Compound  Space group  Theory  Mean phonon frequency [cm-1]
monoclinic lanthanum orthoniobate (LaNbO$_4$)  P2/c  ML-DFT-r2SCAN  344
monoclinic PbMo$_2$Al$_4$O$_{12}$  C2  ML-r2SCAN+U  431
SrLaPtAs  F-43m  ML-r2SCAN+rVV10  97
Sc3Ta2HO10  C2/m  ML-DFT-r2SCAN  456
monoclinic Ag$_2$Ga$_2$Se$_3$S  C2  ML-r2SCAN+rVV10  154
rhombohedral CaOs  R-3m  ML-DFT-r2SCAN  138
orthorhombic SnVO$_4$F  P222$_1$  ML-DFT-r2SCAN  388
rhombohedral Na$_2$LaAtO$_6$  R-3  ML-DFT-r2SCAN  290